Approximate values from a learned model for materials that may not exist

With an ML model of a dielectric-dependent hybrid + SOC, we obtain for LaAl0.75Sc0.25O3/AgNbO3, strained to KTaO3 (001) (remark: this method failed a lab check) a hole barrier from the first layer into the second of -0.8 eV.
Calculations on PbZr0.25Ti0.75O3/LaScO3, strained to Ba0.5Pb0.5Hf0.25Sn0.75O3 (001) with an ML model of a dielectric-dependent hybrid + SOC (remark: this method failed a lab check) yield a hole barrier from the first layer into the second of 0.9 eV.
Calculations on a K_Ba center in TiBa2Si2O8 (P4bm, no. 100) (at the chemical potential limit most favorable to the defect) with ML-r2SCAN with HSE06 band edges (remark: further charges may be stable) yield a formation energy with Fermi level in mid gap of 0.1 eV.
Calculations on Pb2EuSrK4Br12 (Pm, no. 6) with ML-HSE06 yield an estimated band gap of 2.8 eV.
With ML-r2SCAN, we obtain for the (001) face of SnRh2Ba (Pmmn, no. 59) a work function of 1.8 eV.
Calculations on the Re impurity in Ti at T = 550 K with ML-r2SCAN yield a free energy of segregation to grain boundaries of -0.4 eV.
Calculations on the (11-21) face of TaNiSi (P-62m, no. 189) with ML-r2SCAN+rVV10 yield a surface energy of 2.5 J/m2.
With ML-HSE06, we obtain for a V_S center in BiSF (P4/nmm, no. 129) (remark: further charges may be stable) a transition level above valence band (+1/0) of 1.9 eV.